# Predictions of a model fitted to DFT for materials that may not exist (not calculations)

| Crystal | Space group | Case | Theory | Remark | Result |
|---|---|---|---|---|---|
| tetragonal ZnGa2SnN4 | P-42m | - | ML-r2SCAN meta-GGA | - | bulk elastic modulus 174 GPa |
| amorphous Al66Sb34 oxide | - | - | ML-r2SCAN meta-GGA | a learned potential made the glass | estimated band gap (tail states included) 3.12 eV |
| La2TlSe3 bilayer | - | - | ML-r2SCAN+rVV10 | this method failed a lab check | work of separation 0.323 J m-2 |
| Bi (01-12)/ML SnSe2 contact | - | - | ML-r2SCAN+rVV10 with HSE06 band edges | this method failed a lab check | barrier height ΦBn 0.12 eV |
| orthorhombic PdCuZn3 | Imma | - | ML-r2SCAN meta-GGA | - | bulk elastic modulus 132 GPa |
| Sc2GeO5 | C2/c | at 300 K | ML-r2SCAN meta-GGA | - | isotopically pure κph 8.9 W/mK |
| tetragonal Ga5S3 | I4/mcm | (100) slab | ML-RPBE | - | work function Φ 4.43 eV |
| ZrSi2 (010) on a NaMgAs (001) substrate | - | - | ML-r2SCAN+rVV10 with HSE06 band edges | this method failed a lab check | barrier height ΦBn 0.28 eV |
| hexagonal ScSnH | P-6m2 | - | ML-r2SCAN meta-GGA | - | bulk elastic modulus 76 GPa |
| monoclinic ordered SrSe0.25S0.75 | Pm | - | ML-r2SCAN and r2SCAN+rVV10 | - | low-frequency dielectric constant 10.7 |
| triclinic Cr2MoSiO6 | P1 | (2-14) slab, from the bulk band edges | ML-r2SCAN+U | - | VBM depth below vacuum 5.02 eV |
| Hg0.3125Zn0.6875S/AlP on Si0.875Ge0.125(001) | - | - | ML-HSE06 with spin–orbit coupling | this method failed a lab check | valence-band edge of Hg0.3125Zn0.6875S above that of AlP -0.22 eV |
| amorphous B2O3-GeO2-MgO-SiO2 (molar ratio 50.4:28.6:13.5:7.5) | - | - | ML-r2SCAN+rVV10 | a learned potential made the glass | Young's modulus E 37.5 GPa |
| rhombohedral RbBa3Rh6O19 | R3 | neutral rubidium vacancy, Rb-rich growth conditions | ML-r2SCAN meta-GGA | - | formation energy E_f 4.43 eV |
| GdZnIn2 | C2/m | neutral Zn vacancy, Zn-rich | ML-r2SCAN meta-GGA | - | formation energy E_f 0.71 eV |
| amorphous N54Ta46 | - | - | ML-r2SCAN meta-GGA | a learned potential made the glass | density (d) 12.09 g/cc |
| amorphous In2O3-SiO2-Ga2O3 (molar ratio 52.8:42.5:4.7) | - | - | ML-r2SCAN meta-GGA | a learned potential made the glass | static dielectric constant 12.2 |
| monoclinic C11H14O2S | P2_1 | - | ML-r2SCAN+rVV10 | - | effective mass of a hole (m*h) 9.1 mₑ |
| CoPt (001) on a Pb2O3 (10-1) substrate | - | - | ML-r2SCAN+rVV10 with HSE06 band edges | this method failed a lab check | barrier height ΦBn 0.40 eV |
| PtCoO2/O-terminated diamond (110) stack | - | - | ML-r2SCAN with HSE06 band edges | this method failed a lab check | barrier height ΦBn 3.46 eV |
| Al0.0625In0.9375As/InP0.1875As0.8125, (001) orientation, at the in-plane lattice constant of GaP0.6875Sb0.3125 | - | - | ML-HSE06 with spin–orbit coupling | this method failed a lab check | conduction-band edge of InAs0.8125P0.1875 above that of In0.9375Al0.0625As 0.00 eV |
| V (110)/ML SnS contact | - | - | ML-r2SCAN+rVV10 with HSE06 band edges | this method failed a lab check | barrier height ΦBn 0.94 eV |
| monoclinic Ta3Ru4W3O20 | Cc | - | ML-r2SCAN meta-GGA | - | ΔEf -2.14 eV atom⁻¹ |
| rhombohedral Ho5Y3O12 | R-3 | - | ML-r2SCAN meta-GGA | - | ΔEf -3.92 eV atom⁻¹ |